Properties predicted by machine learning for known or invented materials (not first-principles results).

- Al₄Si₁₃O₃₂ (010) (P1), from the bulk band edges: ML-r²SCAN E_vac − E_VBM 7.92 eV
- Sn₃B₄O₉ (010) (P2₁/c), from the bulk band edges: ML-HSE06 E_vac − E_VBM 6.09 eV